Task: estimate the ML-r2SCAN+rVV10 result for NbHS₂ (P3m1, no. 156).
Answer: crystal density 4.12 g/cm3

Q: What does ML-r2SCAN+rVV10 give for RbCaF₃ (100) [Pm-3m] on YTaO₄ (001) [P2/c]?
A: The interface dipole barrier is -2.42 eV.

Task: estimate the ML-r²SCAN result for MgCaO₂ (Pmc2₁, no. 26).
Answer: elastic modulus c44 51.3 GPa

Task: estimate the ML-r²SCAN result for HgRu₄Si₂ (P4₂/mnm, no. 136).
Answer: reflectivity at 633 nm 60.0 %

Task: estimate the ML-r²SCAN result for Cr₄Cu₇Ag (P-3m1, no. 164).
Answer: ε″ (interband, 0.5 eV) 81

Q: What does ML-r2SCAN+rVV10 give for K2Pt3USe6 (Fmmm)?
A: The incompressibility K is 30 GPa.

Q: What does ML-HSE give for LiPb₃InSe₄Br₃ (P-3, no. 147)?
A: The V/N is 30.7 A^3/atom.

Q: What does ML-r2SCAN+rVV10 shifted to the HSE06 gap give for C₆H₁₈FeHgAu₄S₅Sb₂ (P-1, no. 2)?
A: The zero-frequency electronic refractive index is 2.28.